ML estimates for known or invented materials.

Q: What does ML-r2SCAN with HSE06 band edges give for Co deposited on Si (111), with Ag segregated at the interface (remark: this method failed a lab check)?
A: The n-SBH is 0.60 eV.

Q: What does ML-r2SCAN+rVV10 give for the Sb (0001)/Li2CO3 (001) (zabuyelite structure) interface (remark: this method failed a lab check)?
A: The interfacial cleavage energy is 0.21 J m-2.

Task: estimate the ML-r2SCAN+rVV10 result for Rb2Pt3Se4 (space group No. 69) (remark: without LO-TO splitting).
Answer: highest optical phonon frequency at Γ 247 cm^-1

Task: estimate the ML-DD-RSH-CAM result for Cl on the Te site (Cl_Te) in NaCdInSb2Te3 (space group No. 2) (remark: further charges may be stable).
Answer: trap level E_t − E_v (0/−1) 0.91 eV

Task: estimate the ML-r2SCAN+rVV10 result for the NbIr3 (111) [Pm-3m]/Bi2OS2 (001) [P4/nmm] interface (remark: this method failed a lab check).
Answer: work of separation (WoS) 2.31 J m-2

Q: What does an ML model of a dielectric-dependent hybrid with spin–orbit coupling give for La0.5Bi0.5AlO3/LaAl0.75Lu0.25O3 on a (001) LaAl0.75Ga0.25O3 substrate (remark: this method failed a lab check)?
A: The conduction band offset ΔE_c (positive if lower in La0.5Bi0.5AlO3) is 1.63 eV.

Task: estimate the ML-r²SCAN result for a-B12Co85Ta3 (remark: a learned potential made the glass; the modulus is about 15% above a fully relaxed glass's).
Answer: E 167 GPa

Q: What does ML-RPBE give for the (0 1 0) surface of YSc3As4 (space group No. 65)?
A: The E_ads(O) from RPBE is 0.31 eV.

Q: What does ML-r²SCAN give for Lu3O2F5 (space group R-3)?
A: The conduction-band effective mass is 0.51 m_0.

Task: estimate the ML-HSE result for LiSiOs (space group No. 186).
Answer: predicted bandgap energy 0.00 eV

Q: What does ML-r²SCAN give for VPd3 deposited on InGaAs2 (110)?
A: The interfacial energy γ is 0.20 J m-2.

Q: What does ML-r2SCAN+rVV10 with HSE06 band edges give for Y2SiO5 (20-1) [C2/c] grown on Gd3BiO3 (100) [C2/m] (remark: 4f levels left out)?
A: The valence band offset ΔE_v (positive if lower in Gd3BiO3) is -5.41 eV.

Task: estimate the ML-r2SCAN+rVV10 result for the CuSe2 (010) [Pnnm]/BaNbO3 (111) [Pm-3m] interface (remark: this method failed a lab check).
Answer: work of separation (WoS) 3.21 J m-2

Q: What does ML-r²SCAN give for the a-HfSiO4–Ga3Zr interface (remark: a learned potential made the glass)?
A: The unrelaxed interfacial separation energy per unit area is 0.58 J m-2.

Task: estimate the ML-r2SCAN with HSE06 band edges result for Li on the Sr site (Li_Sr) in SrMg2N2 (space group No. 164) (remark: further charges may be stable).
Answer: trap level E_t − E_v (0/−1) 0.34 eV

Q: What does ML-r2SCAN+rVV10 with HSE06 band edges give for Fm-3m ZrC(100) on Fm-3m Na2O(110) (remark: this method failed a lab check)?
A: The n-SBH is 0.47 eV.

Q: What does an ML model of a dielectric-dependent hybrid with spin–orbit coupling give for KTaO3/KTa0.75Sb0.25O3 on a (001) SrTiO3 substrate (remark: this method failed a lab check)?
A: The valence band offset ΔE_v (positive if lower in KTa0.75Sb0.25O3) is 0.20 eV.

Task: estimate the ML-r2SCAN+rVV10 result for a single gallium impurity atom in Bi (space group No. 166).
Answer: enthalpy of dissolution of the solute from its elemental form 0.59 eV

Task: estimate the ML-r²SCAN result for the (0 0 1) surface of CrAu2 (space group No. 64).
Answer: surface energy γ 1.24 J m-2

Q: What does ML-r2SCAN+U+rVV10 give for CsTl2PuBr6 (space group No. 14)?
A: The conduction-band effective mass is 30 m_0.

Task: estimate the ML-r2SCAN+rVV10 result for the Ti (0001)/La2SiO5 (100) (X1 oxyorthosilicate structure) interface (remark: this method failed a lab check).
Answer: interfacial cleavage energy 1.79 J m-2

Task: estimate the ML-r2SCAN with HSE06 band edges result for Ga on 3C-SiC(001) (remark: this method failed a lab check).
Answer: n-SBH 0.48 eV

Q: What does ML-r2SCAN+U give for Sb3O5F (space group No. 10)?
A: The hole effective mass m_h* is 2.14 m_0.

Q: What does ML-HSE give for SrCu2Zn9 (space group P1)?
A: The predicted bandgap energy is 0.00 eV.

Task: estimate the ML-HSE06 with spin–orbit coupling result for GaAs/Al0.875Ga0.125As0.6875Sb0.3125 on a (001) GaAs substrate (remark: this method failed a lab check).
Answer: conduction band offset ΔE_c (positive if lower in GaAs) 0.09 eV

Task: estimate the ML-r2SCAN with HSE06 band edges result for Ni on AlN(10-10) (remark: this method failed a lab check).
Answer: n-SBH 3.13 eV

Task: estimate the ML-r²SCAN result for Ru2Ge3 (space group P-4c2) (remark: without LO-TO splitting).
Answer: highest optical phonon frequency at Γ 330 cm^-1

Task: estimate the ML-r²SCAN result for Mn10Ag3AsF26 (space group P-1).
Answer: conduction-band effective mass 0.79 m_0

Task: estimate the ML-r²SCAN result for amorphous La52Co34Sr14 oxide (remark: a learned potential made the glass).
Answer: static relative permittivity 19.9

Task: estimate the ML-r2SCAN with HSE06 band edges result for YC2 deposited on c-BN (110) (remark: this method failed a lab check).
Answer: n-SBH 2.17 eV

Task: estimate the ML-r2SCAN with HSE06's shift result for non-crystalline Mg11Se80Te9 (remark: a learned potential made the glass; this method failed a lab check).
Answer: predicted optical band gap E_g from the Tauc plot 1.35 eV

Q: What does ML-r2SCAN+rVV10 give for non-crystalline Ge71Se22Si7 (remark: a learned potential made the glass)?
A: The formation energy E_f is 0.06 eV/atom.